Estimates, from a fitted model

ML-estimated forbidden gap [electron volts]
Ca4Ge3S9Br2 2.87
Na2In2SnSe6 2.20
NdAgSe2 1.65
Pd2GeSe4 1.11
LiMo2P2Se6I7 1.34
Ag2Hg3(SnS4)2 1.66
BaZn4Cr6SiS16 1.64
BaAu2S1.2Se0.8 2.26
K3Nb2SiSe11 1.59
HgSbBrO2 2.71
RbCa2P3H6O13 7.39
Ba2SmYSe5 2.10
MnRu2O6 0.39
Ge0.09Sn0.91Sb6Te10 0.33
MgSe0.02Te0.98 3.49
Ba2Sn7Br3F15 3.91
rhombohedral KYO2 (R-3m, #166) 6.06
hexagonal RbZnCO3F (P-6m2, #187) 6.16
Rb2AgDyBr3.05I2.95 3.29
CsSb(WO4)2 3.45
Zr3GaAgSe8 1.14
SiCuHgAgS4 1.86
Ba0.5Sr0.5TiS3 0.65
RbI2Br7 1.89